Estimates for ideal, clean interfaces

1. R$\bar{3}$m KPrS$_2$(0001)/P6$_3$/mmc WSe$_2$(0001): ML-predicted r²SCAN+rVV10 W$_{sep}$ 0.25 J/m2
2. Fm-3m Ar(110) on I4/mmm La2O2Te(101): ML-predicted r²SCAN+rVV10 W$_{sep}$ 0.14 J/m2
3. I4/mmm XeF$_2$(101)/P$\bar{4}$3m Cu$_3$VSe$_4$(100): ML-predicted r²SCAN+rVV10 W$_{sep}$ 0.49 J/m2
4. C2/m Hf$_2$Te(001)/Pm$\bar{3}$m ErMg(100): ML-predicted r²SCAN+rVV10 W$_{sep}$ 1.77 J/m2
5. Im$\bar{3}$m K(110)/Pnnm NiSb$_2$(101): ML-predicted r²SCAN+rVV10 W$_{sep}$ 1.09 J/m2
6. P6$_3$/mmc Ru$_2$B$_3$(10$\bar{1}$0)/P$\bar{6}$m2 MoP(10$\bar{1}$1): ML-predicted r²SCAN+rVV10 W$_{sep}$ 4.38 J/m2
7. Im$\bar{3}$m Mo(110)/P2$_1$2$_1$2$_1$ BeO$_2$H$_2$(001): ML-predicted r²SCAN+rVV10 (remark: this method failed a lab check: work of separation) W$_{sep}$ 0.8 J/m2
8. P63/mmc PdTe(10-10) on Fm-3m TbN(100): ML-predicted r²SCAN+rVV10 (remark: this method failed a lab check: work of separation) W$_{sep}$ 0.86 J/m2
9. P6/mmm YSi$_2$(10$\bar{1}$0)/Pm$\bar{3}$m PdCu$_3$(100): ML-predicted r²SCAN+rVV10 W$_{sep}$ 3.07 J/m2
10. P$\bar{4}$m2 AlInAs$_2$(112) [zincblende (110)]/Im$\bar{3}$ IrAs$_3$(110): ML-predicted r²SCAN+rVV10 W$_{sep}$ 1.34 J/m2
11. P4/nmm Ta$_2$Se(001)/Pm$\bar{3}$m YbIn(110): ML-predicted r²SCAN+rVV10 W$_{sep}$ 0.95 J/m2
12. Pd(001) on top of RuB$_2$(110) (ruthenium diboride structure): ML-predicted r²SCAN+rVV10 (remark: this method has passed no lab check, and failed one on pairs that react) W$_{sep}$ 4.33 J/m2
13. R-3m KDyS2(10-14) on Pm-3m BaSnO3(100): ML-predicted r²SCAN+rVV10 W$_{sep}$ 1.82 J/m2
14. Pm$\bar{3}$m CuAu$_3$(110)/Pnma La$_2$TiO$_5$(001): ML-predicted r²SCAN+rVV10 (remark: this method failed a lab check: work of separation) W$_{sep}$ 1.36 J/m2
15. I4/mmm La$_2$BiO$_2$(101)/Fm$\bar{3}$m Ca(100): ML-predicted r²SCAN+rVV10 W$_{sep}$ 1.78 J/m2
16. Sn(100) on top of SnO$_2$(100) (rutile structure): ML-predicted r²SCAN+rVV10 (remark: this method failed a lab check: a work of adhesion's change between two substrates) W$_{sep}$ 0.86 J/m2
17. Cmcm CrB(010)/C2/m TiO(001): ML-predicted r²SCAN+rVV10 W$_{sep}$ 3.56 J/m2
18. Cmcm TiSi$_2$(010)/Fm$\bar{3}$m Co$_2$MnGa(100): ML-predicted r²SCAN+rVV10 W$_{sep}$ 4.49 J/m2
19. P6$_3$/mmc Zr$_3$Al$_3$C$_5$(0001)/Fm$\bar{3}$m Fe$_3$Si(111): ML-predicted r²SCAN+rVV10 W$_{sep}$ 3.22 J/m2
20. Cmcm InI(001)/R$\bar{3}$m YOF(0001): ML-predicted r²SCAN+rVV10 W$_{sep}$ 0.26 J/m2
21. P6/mmm CoSn(0001)/P6$_3$/mmc TlInS$_2$(0001): ML-predicted r²SCAN+rVV10 (remark: this method failed a lab check: work of separation) W$_{sep}$ 0.83 J/m2
22. Pm-3m YB6(110) on P63/mmc InGaO3(11-20): ML-predicted r²SCAN+rVV10 (remark: this method failed a lab check: work of separation) W$_{sep}$ 2.47 J/m2
23. Fm$\bar{3}$m NaI(100)/Fm$\bar{3}$m NaBr(100): ML-predicted r²SCAN+rVV10 W$_{sep}$ 0.17 J/m2
24. Pm$\bar{3}$m ScPd$_3$(100)/P$\bar{3}$m1 La$_2$O$_2$S(01$\bar{1}$1): ML-predicted r²SCAN+rVV10 (remark: this method failed a lab check: work of separation) W$_{sep}$ 1.57 J/m2